This document contains no calculations or measurements, only machine-learned estimates of what each named method would give. Some random noise has been added.

Checked the surrogate HSE06 attachment energy (one extra neutral interstitial joining a neutral cluster, positive if bound) for a monovacancy with four Be substituted in its first shell in silicon after capturing a single Ni interstitial and got about 1.7 eV.
If you need the segregation energy per dopant atom for substitutional Te in the interfacial region of Hf5Si3/Ge(111) (remark: an idealized interface), surrogate r2SCAN gives -2.03 eV.
We report the surrogate HSE06 binding energy (separated minus paired, all defects neutral) for rutile SnO2 with the Au_i defect sitting right next to substitutional Ba on the Sn site as 2.7 eV.
In the case of SrTiO3 containing Te substituting for O and one N atom in an interstitial position as nearest neighbours, the pairing energy (isolated neutral defects minus neutral pair, positive if bound) from surrogate HSE06 is 0.70 eV.
The value we adopt for the surrogate r2SCAN+rVV10 relaxed film-substrate work of separation of the Sb(0001)/SrF2(111) (fluorite structure) stack with Al at 1.75 monolayer coverage between the layers (remark: this method failed a lab check: a work of adhesion's change between two substrates) is 0.3 J/m².
Question: For a complex of an interstitial Zn atom and the Pd interstitial at nearest-neighbour separation in CeO2, what is the binding energy (neutral pair relative to its separate neutral parts, positive if bound) in surrogate HSE06? Answer: about 1.2 eV.
The predicted defect-defect binding energy for one Sb atom in place of a host N atom next to the Cl-on-N substitution in cubic BN (remark: all defects neutral), using surrogate HSE06, is 0.1 eV.
For VC(110) (rock salt structure) coated with RuAl(110), with an amount of F equivalent to 1/2 ML at the boundary (remark: not checked against measurements), the separation energy per unit area (after relaxation, impurity kept on the side that minimizes the energy) at the surrogate r2SCAN level of theory is 1.8 J/m².
The surrogate HSE06 stepwise interstitial binding energy for Sc at an interstitial site attached to a vacancy decorated with three Mg on adjacent substitutional sites in Si (Fd-3m) (remark: all defects neutral) is 1.88 eV.
